About these data: all values are estimated by a machine-learned model of the named method and are neither calculated nor measured. Some random noise has been added.

System: Si occupying one Ge site at the plane of contact between amorphous Lu2O3 and Ge (100) (remark: an idealized interface; a learned potential made the glass); functional: ML-DFT (r2SCAN); dopant segregation energy: -1.8 eV.
Question: For one Na atom in an interstitial position at an interface site in the LaSi2 (ThSi2 type)/Ge (100) stack (remark: an idealized interface), what is the segregation energy (dopant energy at the best interface site minus that inside the semiconductor) in ML-DFT (r2SCAN)? Answer: about -1.71 eV.
For the segregation energy (energy change on moving the dopant from inside the semiconductor to its most stable interface site) for the Mn interstitial placed at the Cr3Si-on-Si (100) interface (remark: an idealized interface), the ML-DFT (r2SCAN) value is -2.7 eV.
The table lists the ML-DFT (r2SCAN) segregation energy per dopant atom for In substituting for Si at the interface between HfH2 and Si (111) (remark: an idealized interface) as -1.3 eV.
For the Na (bcc)/Si (100) interface with one Ge atom in place of a host Si atom (remark: an idealized interface), the segregation energy per dopant atom at the ML-DFT (r2SCAN) level of theory is -0.4 eV.
With ML-DFT (r2SCAN), the segregation energy (energy change on moving the dopant from inside the semiconductor to its most stable interface site) for a single Mn interstitial at the SiGe (110) face beneath a layer of Gd (hcp) (remark: an idealized interface) is -3.9 eV.
Next is Se on the Si sublattice at the CaGe/Si (110) interface (remark: an idealized interface), where ML-DFT (r2SCAN) puts the energy of segregation (dopant at the optimal interface site minus dopant in the semiconductor) at -2.8 eV.
According to ML-DFT (r2SCAN), the energy of segregation (dopant at the optimal interface site minus dopant in the semiconductor) for the Sc (hcp)/Si (100) heterointerface hosting the Al-on-Si substitution (remark: an idealized interface) equals -1.3 eV.
If you need the best-site segregation energy (interface minus semiconductor interior) for As occupying one Si site sitting between the NiP film and the Si (110) surface (remark: an idealized interface), ML-DFT (r2SCAN) gives -0.6 eV.
The ML-DFT (r2SCAN) data give the dopant segregation energy for substitutional Be on the Si site at the interface of SiGe (100) with an overlayer of MoB (remark: an idealized interface) as -1.2 eV.
If you need the segregation energy for the TiRh3/SiGe (110) heterointerface hosting an extra Cr atom between lattice sites (remark: an idealized interface), ML-DFT (r2SCAN) gives -1.69 eV.
With the ML-DFT (r2SCAN) functional, the segregation energy (negative when the best interface site is more stable than a site inside the semiconductor) for an extra vanadium atom between lattice sites in the interfacial region of Pd5B2/Si (111) (remark: an idealized interface) works out to -1.00 eV.
The ML-DFT (r2SCAN) data give the solute segregation energy (energy with the dopant at its preferred interface site less that with it in the semiconductor) for a substitutional C atom at the interface between YIr and Si (100) (remark: an idealized interface) as 0.1 eV.
At the ML-DFT (r2SCAN) level, the interfacial segregation energy (energy at the preferred interface site, taking the semiconductor interior as zero) for a substitutional B atom at the boundary between Si (110) and a film of Nb3Ga2 (relaxed from COD 1523839) (remark: an idealized interface) is about -0.7 eV.
The short answer is that the ML-DFT (r2SCAN) segregation energy per atom (most stable interface position minus a position inside the semiconductor) for Au at an interstitial site sitting between the W2B (relaxed from COD 1511333) film and the Ge (110) surface (remark: an idealized interface) is -2.76 eV.
